Output of a DFT surrogate for materials that may not exist (not calculations).

tetragonal InAgGeTe4 (I-4, tetragonal), Ti_{In} defect by ML-DD-RSH-CAM (remark: further charges may be stable) -> transition level ε(+/0) measured from the VBM 0.17 eV
monoclinic In2Ag2Se3O (C2, monoclinic), In_{Ag} defect by ML-r²SCAN+rVV10 with HSE06 band edges (remark: further charges may be stable) -> transition level ε(+/0) measured from the VBM 0.88 eV
monoclinic AlZnGeAs3 (Cm, monoclinic), Vac_{As} defect by ML-HSE06 hybrid DFT (remark: further charges may be stable) -> transition level ε(+/0) measured from the VBM 0.27 eV
In2Sc2O7 (C2/m), Sc on In's site by ML-r²SCAN with HSE06 band edges (remark: further charges may be stable) -> transition level ε(+/0) measured from the VBM 0.88 eV
Ca3HfZr2N6 (C2/m), interstitial H by ML-r²SCAN with HSE06 band edges (remark: further charges may be stable) -> transition level ε(+/0) measured from the VBM 1.39 eV
monoclinic V2O9Se2 (P21/c, monoclinic), H_{i} defect by ML-HSE06 hybrid DFT (remark: further charges may be stable) -> transition level ε(+/0) measured from the VBM 2.04 eV
monoclinic Sr3Ba2P3H (C2/m, monoclinic), Cs_{Ba} defect by ML-r²SCAN with HSE06 band edges (remark: further charges may be stable) -> transition level ε(+/0) measured from the VBM 0.18 eV
Ta3N5 (Cmcm), Cr on Ta's site by ML-HSE06 hybrid DFT (remark: further charges may be stable) -> transition level ε(+/0) measured from the VBM 0.40 eV
tetragonal FeSr2HO3 (P4/nmm, tetragonal), Vac_{O} defect by ML-DD-RSH-CAM (remark: further charges may be stable) -> transition level ε(+/0) measured from the VBM 3.02 eV
monoclinic C9H7ClO4Zn (C2/c, monoclinic), Vac_{H} defect by ML-r²SCAN+rVV10 with HSE06 band edges (remark: further charges may be stable) -> transition level ε(+/0) measured from the VBM 2.22 eV
Ru2Ge3 (Pbcn), P on Ge's site by ML-r²SCAN with HSE06 band edges (remark: further charges may be stable) -> transition level ε(+/0) measured from the VBM 0.86 eV
BaCaSi (Pnma), interstitial Ca by ML-DD-RSH-CAM (remark: further charges may be stable) -> transition level ε(+/0) measured from the VBM 0.57 eV